# Neural-network predictions for materials that may not exist (not simulated directly)

At the ML-r2SCAN+U level, Ga3MnLi3O7 (#8) shows a ΔEf of -2.2 eV/atom.

According to ML-r²SCAN, largely disordered Tl3V on amorphous Al2O3 (remark: a learned potential made the glass) has a work of separation W_sep without relaxation of 0.6 J/m^2.

At the ML-r²SCAN level, the (20-25) surface of Al4RhW2N7 (R-3m) shows a workfunction of 4.3 eV.

At the ML-HSE06 + spin-orbit coupling level, AlSb/In0.0625Al0.9375As on InP(001) (remark: this method failed a lab check) shows a valence band offset Ev(first layer) − Ev(second layer) of 0.8 eV.

At the ML-r2SCAN with HSE06 band edges level, FePt3 on InAlAs2(001) (remark: this method failed a lab check) shows an electron barrier height of 0.6 eV.

At the ML-r²SCAN level, a dilute Zr solute in gold (Au) (#225) shows an E_sol relative to the pure solute element of -1.8 eV.

According to ML-HSE06, Sr4Sb8Pt7Au (#129) has an estimated band gap Eg of 0.0 eV.

At the ML-r²SCAN level, Ga and In on each other's sites in GaInMg2 (#123) (charge: 0) shows a total energy change on exchanging the positions of two nearby atoms of 0.1 eV.

At the ML-r²SCAN level, ZnRh4Hf5 (#123) shows a ΔEf of -0.7 eV/atom.

At the ML-r²SCAN level, La3BaPO8 (#63) shows a valence-band hole effective mass of 2.9 m₀.

According to ML-r2SCAN+rVV10, a dilute Mn solute in Bi (C2/m) has an E_sol relative to the pure solute element of 0.7 eV.

According to ML-r2SCAN+rVV10, Pb8Sn7PtO16 (Cm) has a G of 20 GPa.

According to ML-HSE06, Nb3TiO2Cl7 (#15) has an optical dielectric constant of 4.9.

According to ML-r²SCAN, AuLiC2 (#187) has a bulk modulus K of 72 GPa.

According to ML-r2SCAN+rVV10, Lu5Te6S2(1 1 1) surface (#212) has a specific surface energy of 0.6 J/m^2.

According to ML-r²SCAN, Rh2Sb on Ga2AsP(001) has a specific interfacial energy of 0.5 J/m^2.

At the ML-r²SCAN level, NbNi3 on top of Si(110), with interfacial Be shows a specific interfacial energy of 0.1 J/m^2.

According to ML-r2SCAN+rVV10, the (310) surface of MgPdS2 (Cmcm) (from the bulk band edges) has an ionization potential (IP) of 5.6 eV.

At the ML-r2SCAN+rVV10 level, amorphous Si61Bi22Y17 oxide (remark: a learned potential made the glass) shows a per-atom formation energy of -2.8 eV/atom.

According to ML-r²SCAN, Zr3Nb on amorphous Al2O3 (remark: a learned potential made the glass) has a work of separation W_sep without relaxation of 3.7 J/m^2.

At the ML-r2SCAN+rVV10 level, SnS2 monolayer/TiN(110) shows an ideal work of separation (unrelaxed) of 4.4 J/m^2.

At the ML-HSE06 level, non-crystalline Te-Ge (13 at.% Ge, balance Te) (remark: a learned potential made the glass) shows an estimated bandgap energy with band tails omitted of 1.2 eV.

At the ML-r2SCAN+rVV10 with HSE06 band edges level, the α-CaF2(111)/cuprite Cu2O(110) heterojunction shows a valence band offset Ev(film) − Ev(substrate) of -5.1 eV.

According to ML-r²SCAN, Hf5Mg3Mn3P4PdW3(11-20) surface (#187) has a specific surface energy of 1.9 J/m^2.